Task: estimate the ML-r2SCAN+rVV10 result for the (0001) surface of Pt2AuCd (R-3m).
Answer: E_vac − EF 5.1 eV

Q: What does ML-DFT (r2SCAN) give for the (331) surface plane of Y2NbW (Fm-3m)?
A: The surface energy per unit area is 1.1 J/m2.

Q: What does ML-DFT (r2SCAN) give for the (31-1) surface plane of Al2Mo2C3 (C2/m)?
A: The E_vac − EF is 4.2 eV.

Q: What does ML-r2SCAN+rVV10 give for a Ru (0001) contact to 1L SnS2?
A: The rigid work of separation is 6.3 J/m2.

Task: estimate the ML-DFT (r2SCAN) result for wurtz-stannite Ag2CdSiS4.
Answer: direction-averaged coefficient of linear thermal expansion (CLTE) at 300 K 7 10⁻⁶/K

Task: estimate the ML model of a learned potential result for amorphous As49Sb51 (at.%).
Answer: mass density (ρ) 5.5 g/cm^3

Q: What does ML-DFT (r2SCAN) give for the (10-14) surface of Mg2Pd4SnSb (R-3m)?
A: The E_vac − EF is 4.2 eV.

Task: estimate the ML-r2SCAN+rVV10 with HSE06 band edges result for a Cu (100) contact to 1L SnS (remark: this method failed a lab check).
Answer: Schottky barrier to the conduction band 0.8 eV

Task: estimate the ML-r2SCAN+rVV10 result for RbF (100) (Fm-3m) with a PdCoO2 (0001) (R-3m) overlayer (remark: this method failed a lab check).
Answer: work of separation per unit area 0.8 J/m2

Q: What does ML-DFT (r2SCAN) give for the (100) surface plane of Y4Zr3TiS12 (Pnma)?
A: The ΔE_S* (r2SCAN) is -1.9 eV.

Q: What does ML-DFT (r2SCAN) give for K2Cd(SeCN)4·2H2O (C2/c)?
A: The isotopically pure average lattice thermal conductivity at 300 K (r2SCAN, BTE) is 0.6 W/mK.

Q: What does ML-DFT (r2SCAN) give for LaFeNi2Ir2Rh10 (I4/mmm)?
A: The shear modulus is 106 GPa.